crystal, symmetry, method, result
HgZrCl6, P-31c, ML-r2SCAN+rVV10, effective hole mass 4.8 m_0
SrGa2Se2S2, Cccm, ML-r2SCAN+rVV10, effective hole mass 0.82 m_0
SrCaZnF6, P-31c, ML-DFT (r2SCAN), effective hole mass 18.6 m_0
tritin tetraoxide, P21/c, ML-DFT (r2SCAN), effective hole mass 1.08 m_0
ZnCr2O(VO4)2, Pnma, ML-r2SCAN+U, effective hole mass 8.3 m_0
Cs3K6Bi4As3S18, P63, ML-DFT (r2SCAN), effective hole mass 5.3 m_0
B6H16ClN, P31c, ML-r2SCAN+rVV10, effective hole mass 11.2 m_0
Ca2BiFeS5, Pnma, ML-r2SCAN+rVV10, effective hole mass 2.46 m_0
Y3Sb5O12, I213, ML-DFT (r2SCAN), effective hole mass 5.0 m_0
RuIrF6, P312, ML-DFT (r2SCAN), effective hole mass 7.6 m_0
Sr2YbNiO6, P21/c, ML-r2SCAN+U, effective hole mass 3.19 m_0
Cs2MgGe4, P63/mmc, ML-DFT (r2SCAN), effective hole mass 0.60 m_0
Cs2CoI4, Pnma, ML-r2SCAN+U+rVV10, effective hole mass 3.3 m_0
Li2TlCaF6, R3, ML-r2SCAN+U+rVV10, effective hole mass 11.8 m_0
LiTi(SO4)2·H2O, P21/m, ML-r2SCAN+U, effective hole mass 17.1 m_0
GaC3H7S2, P21, ML-r2SCAN+rVV10, effective hole mass 4.2 m_0
HfMo2O8, C2/c, ML-DFT (r2SCAN), effective hole mass 3.8 m_0
Ba4SnAs4, P-43n, ML-r2SCAN+rVV10, effective hole mass 1.26 m_0
Cs3FeI5, I4/mcm, ML-r2SCAN+U+rVV10, effective hole mass 4.3 m_0
NaSr2Al2F11, I4/mmm, ML-DFT (r2SCAN), effective hole mass 9.7 m_0
AuCeGeS3, Cmcm, ML-DFT (r2SCAN), effective hole mass 7.9 m_0
Be4In2Sb3I5, Cmm2, "ML-HSE06 with spin-orbit coupling where it matters, averaged at 300 K", ⟨m_h*⟩ (HSE06) 0.40 m_0
RbBiO3, C2/m, ML-r2SCAN+rVV10, effective hole mass 8.6 m_0
Si20H14BrN, P-1, ML-r2SCAN+rVV10, effective hole mass 1.72 m_0